Surrogate-model predictions (not simulated directly)

[ML-DFT-r2SCAN] ZnGa2P2S (Cmc2_1), calculated at 300 K: median speed of heat-carrying phonons = 2.94 km s⁻¹
[ML-HSEsol] Ga31Bi2Sb15As16 (P1): estimated electronic band gap Eg with SOC included = 0.44 eV
[ML-DFT-r2SCAN] Sc3V3NbN8 (R-3m): λ × ρ0 = 28.4 ×10⁻¹⁶ Ω m²
[ML-HSE06 + spin-orbit coupling] AlAs0.75P0.125Sb0.125/GaAs0.6875P0.3125 heterojunction, strained to GaAs (001): estimated band gap Eg of AlAs0.75P0.125Sb0.125 = 1.64 eV